TaNiIn in F-43m, Ta vacancy
functional: ML-r2SCAN+rVV10 with HSE06 band edges
remark: further charges may be stable
(1+/0) thermodynamic transition level above the valence band edge: 0.34 eV

Ag2CdBe3Ga2S8 in P1, Ga vacancy
functional: ML-r2SCAN with HSE06 band edges
remark: further charges may be stable
(1+/0) thermodynamic transition level above the valence band edge: 0.92 eV